{"compound": "SrCa₂Al₆C₆", "space_group": "P3̄m1", "system": "(0001) slab", "method": "an ML model of the study of adsorption in HSE06+D4 (starting from r2SCAN's structures)", "energy change on hydrogen adsorption using the HSE06 hybrid functional with Grimme's D4 dispersion [eV]": -1.03}
{"compound": "Al₂TeSe₄", "space_group": "I4/m", "system": "(100) slab", "method": "an ML model of the study of adsorption in HSE06+D4 (starting from r2SCAN+rVV10's structures)", "energy change on oxygen adsorption using the HSE06 hybrid functional with Grimme's D4 dispersion [eV]": 1.68}
{"compound": "CaLi₂N₃", "space_group": "Pnma", "system": "(010) slab", "method": "ML-RPBE", "DFT-RPBE adsorption energy E_ads of O [eV]": -0.27}
{"compound": "TaSi₂", "space_group": "Pmna", "system": "(010) slab", "method": "ML-RPBE", "DFT-RPBE adsorption energy E_ads of Cl [eV]": -1.38}